Neural-network predictions for materials that may not exist (not calculations)

We ran ML-DFT (r2SCAN) on hexagonal Ag3Ni2Th [#191] and found that its G is 44.9 GPa. We ran ML-r²SCAN+rVV10 with HSE06 band edges on the monoclinic lithium orthotantalate (001)/cubic gallium arsenide (110) heterointerface and found that its hole barrier from Li3TaO4 into GaAs is -3.48 eV. We ran ML-DFT (r2SCAN) on hexagonal Be4Na3B2 [#189] and found that its predicted energy gap is 0.00 eV. We ran ML-r²SCAN+rVV10 with HSE06 band edges on rhodium(111) on YLF(112) and found that its barrier height Φ_Bn is 4.57 eV. When orthorhombic LaTaON2 (lanthanum tantalum oxynitride) [#46] is calculated with ML-r²SCAN+rVV10, the ΔE_f is -2.30 eV atom⁻¹. When La2Cd9In6Se4S18 [P-3m1] is calculated with ML-r²SCAN+rVV10, the effective mass (holes) is 2.29 m0. When RbCuMgS2 [P2] is calculated with ML-r²SCAN+rVV10, the G is 12.8 GPa. We ran ML-r²SCAN+rVV10 with HSE06 band edges on bismuth(0001) on sodium tantalate (120) and found that its barrier height Φ_Bn is 0.19 eV. When In6Ni [I4/mmm] is calculated with ML-DFT (r2SCAN), the G is 12.9 GPa. When a-Si0.73Ti0.27O2 is calculated with an ML model of a learned potential, the mass density ρ_m is 2.48 g/cc. We ran ML-DFT (r2SCAN) on a (130) slab of tetragonal MgCa4 [#87] and found that its E_vac − E_F is 2.90 eV. When monoclinic AgBaBr3 [#14] is calculated with ML-r²SCAN+rVV10, the effective mass (holes) is 3.20 m0. We ran ML-r²SCAN+rVV10 with HSE06 band edges on monolayer TiS3 on NbS2 (remark: this method failed a lab check) and found that its barrier height Φ_Bn is 0.96 eV. We ran ML-DFT (r2SCAN) on tetragonal AuPt2NiAl12 [#107] and found that its predicted energy gap is 0.00 eV. We ran ML-DFT (r2SCAN) on CaGd4O7 [C2/m] and found that its predicted energy gap is 3.55 eV. We ran ML-DFT (r2SCAN) on tetragonal Na3Ru2Te2 [#139] and found that its G is 20.7 GPa.